Estimated by a model fitted to DFT

estimated r2SCAN+rVV10 run on TeO3 (01-12) (R-3c)/BaCl2 (001) (Pnma) junction finished: ideal work of separation = 0.8 J/m^2
estimated r2SCAN+rVV10 run on Ta (110)/Zr-terminated orthorhombic perovskite-type CaZrO3 (010) interface (remark: this method failed a lab check: a work of adhesion's change between two substrates) finished: ideal work of separation = 2.3 J/m^2
estimated r2SCAN+rVV10 run on Ti3AlC2 (0001) (P63/mmc)/Ag3Sn (100) (Pmmn) junction finished: ideal work of separation = 3.5 J/m^2
estimated r2SCAN+rVV10 run on HgIn (01-12) (R-3m)/TaC (100) (Fm-3m) junction finished: ideal work of separation = 1.1 J/m^2
estimated r2SCAN+rVV10 run on VP (10-10) (P63/mmc)/SnSe (100) (Pnma) junction (remark: this method failed a lab check: work of separation) finished: ideal work of separation = 0.5 J/m^2
estimated r2SCAN+rVV10 run on P63mc CdSe(10-10) on I4/mmm RbAgO(110) finished: ideal work of separation = 0.4 J/m^2
estimated r2SCAN+rVV10 run on Ti(0001) on WO2(100) (tugarinovite structure) (remark: this method has passed no lab check, and failed one on pairs that react) finished: ideal work of separation = 3.8 J/m^2
estimated r2SCAN+rVV10 run on Y (0001)/Pb-terminated tetragonal perovskite-type PbTiO3 (100) interface (remark: this method failed a lab check: a work of adhesion's change between two substrates) finished: ideal work of separation = 1.9 J/m^2
estimated r2SCAN+rVV10 run on InAs (110) (F-43m)/SnF3 (100) (Fm-3m) junction finished: ideal work of separation = 0.5 J/m^2
estimated r2SCAN+rVV10 run on ZnSe (111)A (F-43m)/SnSe (100) (Pnma) junction finished: ideal work of separation = 0.4 J/m^2
estimated r2SCAN+rVV10 run on ZrH2 (101) (I4/mmm)/ZrSiO4 (100) (I41/amd) junction (remark: this method failed a lab check: work of separation) finished: ideal work of separation = 1.3 J/m^2
estimated r2SCAN+rVV10 run on Ni3Se2 (01-12) (R32)/AuSn (10-11) (P63/mmc) junction finished: ideal work of separation = 1.1 J/m^2
estimated r2SCAN+rVV10 run on ZrB2 (10-11) (P6/mmm)/TaN (10-11) (P-62m) junction finished: ideal work of separation = 3.4 J/m^2
estimated r2SCAN+rVV10 run on Im-3m Ra(110) on Pm-3n Nb3Au(100) finished: ideal work of separation = 1.8 J/m^2
estimated r2SCAN+rVV10 run on Fm-3m Pt(111) on P63/mmc Re(0001) finished: ideal work of separation = 5.9 J/m^2
estimated r2SCAN+rVV10 run on Pnnm PtGe2(110) on Fm-3m Pt(111) finished: ideal work of separation = 3.2 J/m^2
estimated r2SCAN+rVV10 run on Re (0001) (P63/mmc)/Cu (100) (Fm-3m) junction finished: ideal work of separation = 3.9 J/m^2
estimated r2SCAN+rVV10 run on Pt2Ge3 (001) (Pnma)/ZrPtGe (001) (Pnma) junction finished: ideal work of separation = 2.6 J/m^2
estimated r2SCAN+rVV10 run on YMg (100) (Pm-3m)/BaNb4O6 (001) (P4/mmm) junction finished: ideal work of separation = 2.3 J/m^2
estimated r2SCAN+rVV10 run on Ni2Ge (100) (Pnma)/HfSe3 (101) (P21/m) junction (remark: this method failed a lab check: work of separation) finished: ideal work of separation = 1.3 J/m^2
estimated r2SCAN+rVV10 run on Nb3Te (111) (Pm-3n)/AuSn (0001) (P63/mmc) junction finished: ideal work of separation = 3.4 J/m^2
estimated r2SCAN+rVV10 run on Pt (111) (Fm-3m)/SrN2O6 (111) (Pa-3) junction (remark: this method failed a lab check: work of separation) finished: ideal work of separation = 0.5 J/m^2
estimated r2SCAN+rVV10 run on P63/mcm Zr5Si3(10-10) on Fm-3m Rh2P(110) finished: ideal work of separation = 4 J/m^2
estimated r2SCAN+rVV10 run on BaAg2 (112) (Imma)/V2B3 (111) (Cmcm) junction finished: ideal work of separation = 2.1 J/m^2